Estimates for ideal, clean interfaces

Within ML-r²SCAN+rVV10, CuInSe2(110) [I-42d]/NaCl(110) [Fm-3m] is found to have an ideal work of separation of 0.57 J m-2.
WB(112) [I4_1/amd]/BiOI(001) [P4/nmm] was studied in ML-r²SCAN+rVV10 (remark: this method failed a lab check: work of separation), where its ideal work of separation equals 0.54 J m-2.
K2S(110) [Fm-3m]/BiOF(001) [P4/nmm] was studied in ML-r²SCAN+rVV10, where its ideal work of separation equals 0.44 J m-2.
P63/mmc Hf(0001) on I4/m Nb5Se4(110) was studied in ML-r²SCAN+rVV10, where its ideal work of separation equals 2.56 J m-2.